Pd(001) on ThO2(111) (fluorite structure) | ML-r²SCAN+rVV10 (remark: this method failed a lab check) | work of separation 1.4 J/m²
Ni(001) on rhombohedral MoB2-structured MoB₂(101̄4) | ML-r²SCAN+rVV10 (remark: this method failed a lab check) | work of separation 4.3 J/m²
Cu(111) on X1 oxyorthosilicate-structured La₂SiO₅(1̄01) | ML-r²SCAN+rVV10 (remark: this method failed a lab check) | work of separation 0.9 J/m²
Tl(0001) on orthorhombic perovskite-structured YAlO₃(100) | ML-r²SCAN+rVV10 (remark: this method failed a lab check) | work of separation 0.6 J/m²
Ir(001) on fluorite-structured SrF₂(110) | ML-r²SCAN+rVV10 (remark: this method failed a lab check) | work of separation 0.6 J/m²
Cr(110) on orthorhombic perovskite-structured LaScO₃(100) | ML-r²SCAN+rVV10 (remark: this method failed a lab check) | work of separation 2.1 J/m²
W(110) on FeB-structured TiB(210) | ML-r²SCAN+rVV10 (remark: this method failed a lab check) | work of separation 5.1 J/m²
Co(0001) on Ta-terminated CuAl2-structured Ta₂B(001) | ML-r²SCAN+rVV10 (remark: this method failed a lab check) | work of separation 5.1 J/m²
NiAl(110) on matlockite-structured LaOBr(001) | ML-r²SCAN+rVV10 (remark: this method failed a lab check) | work of separation 0.2 J/m²
Pt₃Sn(111) on X2 oxyorthosilicate-structured Y₂SiO₅(001) | ML-r²SCAN+rVV10 (remark: this method failed a lab check) | work of separation 1.1 J/m²
Ru(0001) on Si-ended La2SiO5(010) (X1 oxyorthosilicate structure) | ML-r²SCAN+rVV10 (remark: this method failed a lab check) | work of separation 1.1 J/m²
Bi(0001) on SiO₂(001) (α-cristobalite type) | ML-r²SCAN+rVV10 (remark: this method failed a lab check) | work of separation 0.8 J/m²
Os(0001) on zircon-structured HfSiO₄(101) | ML-r²SCAN+rVV10 (remark: this method failed a lab check) | work of separation 1.3 J/m²
Rh(111) on Ta-terminated ε-Fe2N-structured Ta₂N(101̄1) | ML-r²SCAN+rVV10 (remark: this method failed a lab check) | work of separation 5.7 J/m²
Co(0001) on TaN-terminated ε-Fe2N-structured Ta₂N(101̄1) | ML-r²SCAN+rVV10 (remark: this method failed a lab check) | work of separation 3.2 J/m²
Tl(0001) on rock salt-structured VN(001) | ML-r²SCAN+rVV10 (remark: this method failed a lab check) | work of separation 0.9 J/m²